compound & symmetry & case & method & remark & result \\
\hline
MgBeS2 & I-42d & Mn on Mg's site & ML-r²SCAN with HSE06 band edges & further charges may be stable & transition level ε(+1/0) measured from the VBM 0.53 eV \\
Ti$_3$Cr$_2$Fe$_2$GeB & Cmmm & - & ML-r²SCAN & - & E$_f$ -0.30 eV per atom \\
DyO(NO3) & Pcca & - & ML-r²SCANh & - & high-frequency dielectric constant 3.16 \\
Ba$_{10}$Ca$_5$Si$_3$Sb$_6$ & C2/m & - & ML-r²SCAN+rVV10 & - & effective mass of holes 1.91 mₑ \\
Ca$_3$LaO$_4$ (calcium lanthanum oxide) & Pm$\bar{3}$m & - & ML-r²SCAN & - & E$_f$ -3.09 eV per atom \\
BaPbZn$_2$F$_8$ (barium lead zinc fluoride) & I$\bar{4}$ & (100) facet, from the bulk band edges & ML-r²SCAN & - & ionization potential 7.77 eV \\
Ba$_3$Sb$_2$ (tribarium diantimonide) & Pnma & - & ML-r²SCAN & - & electronic contribution to the dielectric constant from r2SCAN 9.0 \\
Rb$_2$P$_3$O$_8$ & P4bm & - & ML-r²SCAN+U & - & estimated VBM–CBM gap 5.28 eV \\
interface of AgSbO$_3$ with AgNbO$_3$ (substrate: SrHf$_{0.25}$Ti$_{0.75}$O$_3$(001)) & - & - & an ML model of a dielectric-dependent hybrid with spin–orbit coupling & this method failed a lab check & conduction band discontinuity ΔE$_c$ (positive if higher in AgNbO$_3$) 1.40 eV \\
Sc$_{17}$Mo$_3$UO$_{35}$F(001) slab & P1 & - & ML-r²SCAN & - & E$_{surf}$ 1.09 J/m2 \\
CaLaAlO4 & I4mm & (100) surface & an ML model of the study of adsorption in HSE06+D4 (starting from r²SCAN's structures) & - & F* adsorption energy ΔE$_{ads}$ (hybrid DFT, HSE06+D4) 0.11 eV \\
a-Te$_{0.5}$As$_{0.44}$Ga$_{0.06}$ & - & - & an ML model of a learned potential & - & mass density (ρ) 5.29 g cm⁻³ \\
amorphous Si68B32 oxynitride with 72% N & - & - & ML-r²SCAN+rVV10 & a learned potential made the glass & Young's modulus E 181 GPa \\
BaV2O6 & Pmma & (100) surface, from the bulk band edges & ML-HSE06 & - & ionization potential 8.33 eV \\
amorphous germanium-arsenic-selenium (40 at.% Ge, 20 at.% As and 40 at.% Se) & - & - & ML-r²SCAN+rVV10 & a learned potential made the glass & Young's modulus E 31.0 GPa \\
Nb$_6$V$_2$O$_7$ (niobium vanadium oxide) & Fm$\bar{3}$m & (331) facet & ML-r²SCAN+rVV10 & - & vacuum work function 3.64 eV \\
Pd$_3$C$_2$Sb & P6$_3$/mmc & - & ML-r²SCAN & - & bulk elastic modulus 153 GPa \\
Ti$_{12}$W$_{16}$C$_{19}$ (titanium tungsten carbide) & R3m & (10$\bar{1}$7) facet & ML-r²SCAN & - & E$_{surf}$ 2.57 J/m2 \\
Al2Te2O7 & C2/c & - & ML-HSE06 & - & estimated VBM–CBM gap 4.56 eV \\
NbCoTe$_4$ bilayer & - & - & ML-r²SCAN+rVV10 & this method failed a lab check & interfacial work of separation 0.365 J/m2 \\
Tl in the Pt matrix (T = 600 K) & - & - & ML-r²SCAN & - & free energy change per solute atom on segregation from the bulk to grain boundaries -0.45 eV \\
AuO (gold oxide) & P4mm & - & ML-r²SCAN & - & shear modulus G 23.0 GPa \\
Cu$_2$ZnSnSe$_4$(100) (I$\bar{4}$)/Si(111) (Fd$\bar{3}$m) & - & - & ML-r²SCAN+rVV10 with HSE06 band edges & - & valence band discontinuity ΔE$_v$ (positive if higher in Cu$_2$ZnSnSe$_4$) -0.07 eV \\
TiSn3Se6S2 & Pmmm & - & ML-DD-r²SCANH with spin-orbit coupling & - & estimated VBM–CBM gap 0.79 eV \\